Machine-learning estimates, not calculations

Crystal  Case  Method  Energy released by the reaction Sc_Si(0) + Sr_Si(0) → Sc_Si–Sr_Si(0) [eV]
α-quartz SiO2  Sr-on-Si substitution as a nearest neighbour of one Sc atom in place of a host Si atom  surrogate HSE06  2.09